ML-r2SCAN gives TiPt<sub>5</sub>Be<sub>4</sub> (No. 123) an elastic stiffness C33 of 320 GPa.
ML-r2SCAN predicts that Cr3Rh4Ga (R-3m) has an elastic stiffness C33 of 345 GPa.
ML-r2SCAN predicts that BaPd<sub>2</sub>InAl (No. 38) has an elastic stiffness C33 of 91 GPa.
ML-r2SCAN gives Ta<sub>2</sub>NbGa<sub>2</sub>NiRh<sub>3</sub> (No. 10) an elastic stiffness C33 of 338 GPa.
ML-r2SCAN+rVV10 gives Tl<sub>2</sub>BaSnTe<sub>4</sub> (No. 40) an elastic stiffness C33 of 39 GPa.
ML-r2SCAN gives ScIn<sub>3</sub>F<sub>6</sub> (No. 69) an elastic stiffness C33 of 48 GPa.
ML-r2SCAN gives Zr<sub>12</sub>Tl<sub>12</sub>Si<sub>6</sub>Bi<sub>3</sub>Sb<sub>4</sub> (No. 8) an elastic stiffness C33 of 104 GPa.
ML-r2SCAN predicts that Mn(IO3)2 (P21) has an elastic stiffness C33 of 42 GPa.